Estimates for ideal, clean interfaces

At the ML-estimated r2SCAN+rVV10 level, cubic RuSi (110) covered by cubic HfN (100) (remark: this method failed a lab check: work of separation) shows a work of separation of 2.8 J/m².

At the ML-estimated r2SCAN+rVV10 level, Pm-3m Ni3Si(100) on P4mm BaTiO3(100) (remark: this method failed a lab check: work of separation) shows a work of separation of 2.5 J/m².

At the ML-estimated r2SCAN+rVV10 level, Be(0001) on PtCoO2(11−20) (delafossite structure) (remark: this method has passed no lab check, and failed one on pairs that react) shows a work of separation of 3.1 J/m².

According to ML-estimated r2SCAN+rVV10, hexagonal SrAgP (0001) covered by orthorhombic Ni₃B (010) (remark: this method failed a lab check: work of separation) has a work of separation of 2.5 J/m².

At the ML-estimated r2SCAN+rVV10 level, I4/mmm Ba2ZrS4(001) on P4/nmm AcOBr(001) shows a work of separation of 0.2 J/m².

At the ML-estimated r2SCAN+rVV10 level, cubic PbSe (110) covered by cubic Cu (111) (remark: this method failed a lab check: work of separation) shows a work of separation of 1.3 J/m².

According to ML-estimated r2SCAN+rVV10, rhombohedral NaYS₂ (0001) covered by orthorhombic NiGe (101) (remark: this method failed a lab check: work of separation) has a work of separation of 0.5 J/m².

According to ML-estimated r2SCAN+rVV10, P6/mmm LaGa2(10-11) on P42/mnm MgF2(110) (remark: this method failed a lab check: work of separation) has a work of separation of 0.6 J/m².

At the ML-estimated r2SCAN+rVV10 level, cubic TmIn₃ (100) covered by cubic HfN (100) shows a work of separation of 2.3 J/m².

At the ML-estimated r2SCAN+rVV10 level, P-31m Ta2N(11-2-1) on I41/amd NbBO4(110) (remark: this method failed a lab check: work of separation) shows a work of separation of 2.4 J/m².

At the ML-estimated r2SCAN+rVV10 level, orthorhombic ScGe₂ (010) covered by orthorhombic Ga (100) shows a work of separation of 1.9 J/m².

At the ML-estimated r2SCAN+rVV10 level, cubic ZnAl₂S₄ (100) covered by cubic V₃Sb (110) (remark: this method failed a lab check: work of separation) shows a work of separation of 3.3 J/m².

According to ML-estimated r2SCAN+rVV10, P213 PtAl(110) on C2/m Nb2Se(001) has a work of separation of 1.6 J/m².

According to ML-estimated r2SCAN+rVV10, orthorhombic CuSe₂ (101) covered by hexagonal ZrTe (101̄0) has a work of separation of 0.3 J/m².

At the ML-estimated r2SCAN+rVV10 level, hexagonal V₂GaC (0001) covered by cubic HfW₂ (111) shows a work of separation of 5.7 J/m².

According to ML-estimated r2SCAN+rVV10, I4/mcm CoSn2(110) on P6/mmm YCu5(11-21) has a work of separation of 2.5 J/m².

According to ML-estimated r2SCAN+rVV10, Pm-3n Mo3Ge(100) on P-3m1 Co2AlSi2(0001) has a work of separation of 3.9 J/m².

At the ML-estimated r2SCAN+rVV10 level, tetragonal AgLaOS (001) covered by orthorhombic BaPd (010) (remark: this method failed a lab check: work of separation) shows a work of separation of 1.7 J/m².

At the ML-estimated r2SCAN+rVV10 level, cubic LuNiSb (100) covered by hexagonal MoC (101̄0) (remark: this method failed a lab check: work of separation) shows a work of separation of 3.5 J/m².

At the ML-estimated r2SCAN+rVV10 level, monoclinic ZnSiO₃ (100) covered by hexagonal Mg (101̄0) (remark: this method failed a lab check: work of separation) shows a work of separation of 2.3 J/m².

According to ML-estimated r2SCAN+rVV10, cubic LaPt₂ (100) covered by cubic HfRu (110) has a work of separation of 3.6 J/m².

According to ML-estimated r2SCAN+rVV10, P21/m Nb2Se3(10-1) on Pm-3m PrMg(111) has a work of separation of 1.6 J/m².

At the ML-estimated r2SCAN+rVV10 level, cubic TiRu (100) covered by cubic Pt (111) shows a work of separation of 5.9 J/m².

At the ML-estimated r2SCAN+rVV10 level, monoclinic BaBiO₃ (111) covered by cubic Ir₃Ge₇ (110) (remark: this method failed a lab check: work of separation) shows a work of separation of 2.1 J/m².

According to ML-estimated r2SCAN+rVV10, cubic ZnSe (110) covered by cubic NbC (100) (remark: this method failed a lab check: work of separation) has a work of separation of 0.5 J/m².

According to ML-estimated r2SCAN+rVV10, hexagonal Na₃Sb (101̄0) covered by hexagonal La₁₀Si₈O₃ (101̄0) (remark: this method failed a lab check: work of separation) has a work of separation of 0.9 J/m².

At the ML-estimated r2SCAN+rVV10 level, rhombohedral LaAlO₃ (0001) covered by hexagonal PbI₂ (0001) [4H polytype] shows a work of separation of 0.3 J/m².

According to ML-estimated r2SCAN+rVV10, cubic ZnRh₂O₄ (100) covered by tetragonal Ba₂PbO₄ (001) has a work of separation of 1.8 J/m².

At the ML-estimated r2SCAN+rVV10 level, rhombohedral Ni₃Se₂ (112̄0) covered by tetragonal ZrS (001) shows a work of separation of 1.9 J/m².

At the ML-estimated r2SCAN+rVV10 level, the polar orthorhombic hafnia-type ZrO₂ (110)/La (111) interface (remark: this method failed a lab check: a work of adhesion's change between two substrates) shows a work of separation of 1.8 J/m².

At the ML-estimated r2SCAN+rVV10 level, cubic SmRh (100) covered by orthorhombic Mo₂C (101) shows a work of separation of 4.4 J/m².

At the ML-estimated r2SCAN+rVV10 level, orthorhombic TaNi₃ (010) covered by hexagonal LaCu₂ (101̄0) shows a work of separation of 3.7 J/m².